Surrogate-model predictions

α-Mg$_{3}$Sb$_{2}$(10$\bar{1}$1) on a cubic Na$_{2}$S(111) substrate by ML-estimated r2SCAN+rVV10 -> work of separation 0.69 J m-2
hexagonal Cr$_{2}$AlC(0001) on an α-Ti$_{3}$AlC$_{2}$(0001) substrate by ML-estimated r2SCAN+rVV10 -> work of separation 5.24 J m-2
P63mc Ru7B3(0001) on Fm-3m PbF2(111) by ML-estimated r2SCAN+rVV10 (remark: this method failed a lab check: work of separation) -> work of separation 1.23 J m-2
I4/mcm V5Si3(100) on Fm-3m LaBi(100) by ML-estimated r2SCAN+rVV10 -> work of separation 2.3 J m-2
β′-NbRu(101) on a half-Heusler ZrCoBi(100) substrate by ML-estimated r2SCAN+rVV10 (remark: this method failed a lab check: work of separation) -> work of separation 3.07 J m-2
cubic LiZn(110) on an orthorhombic MgB$_{7}$(011) substrate by ML-estimated r2SCAN+rVV10 (remark: this method failed a lab check: work of separation) -> work of separation 2.64 J m-2
cubic Xe(110) on a rhombohedral RbLuO$_{2}$(10$\bar{1}$4) substrate by ML-estimated r2SCAN+rVV10 -> work of separation 0.19 J m-2
cubic Cu$_{3}$Au(111) on a cubic Na$_{2}$S(111) substrate by ML-estimated r2SCAN+rVV10 (remark: this method failed a lab check: work of separation) -> work of separation 0.56 J m-2
Fd-3m LuRh2(110) on Im-3m Li(110) by ML-estimated r2SCAN+rVV10 -> work of separation 2.51 J m-2
P-6m2 ZrTe(10-10) on P63/mmc ZrNi3(0001) by ML-estimated r2SCAN+rVV10 -> work of separation 1.73 J m-2
cubic ScB$_{12}$(110) on an orthorhombic Sc$_{2}$S$_{3}$(001) substrate by ML-estimated r2SCAN+rVV10 (remark: this method failed a lab check: work of separation) -> work of separation 1.75 J m-2
Pm-3m HoRh(110) on Fm-3m CaF2(111) by ML-estimated r2SCAN+rVV10 (remark: this method failed a lab check: work of separation) -> work of separation 0.74 J m-2
Cmcm LaRh(010) on F-43m AlSb(100) by ML-estimated r2SCAN+rVV10 (remark: this method failed a lab check: work of separation) -> work of separation 1.59 J m-2
orthorhombic Mo$_{2}$C(101) on a cubic Rb$_{2}$SnCl$_{6}$(111) substrate by ML-estimated r2SCAN+rVV10 (remark: this method failed a lab check: work of separation) -> work of separation 1.7 J m-2
orthorhombic Ag$_{3}$Sn(100) on a cubic CoGa(110) substrate by ML-estimated r2SCAN+rVV10 -> work of separation 2.09 J m-2
hexagonal TiSe(10$\bar{1}$0) on a cubic Ir(111) substrate by ML-estimated r2SCAN+rVV10 -> work of separation 3.15 J m-2